Output of a DFT surrogate for real and hypothetical materials (not simulated directly):

## orthorhombic MgSc₄In₃SiNi₃ [Pmma]
ML-DFT-r2SCAN results
speed of sound (longitudinal): 5.24 km/s

## Li5Pm4Si4O16F [I-4]
ML-DFT-r2SCAN results
electron density-of-states effective mass: 1.04 m_0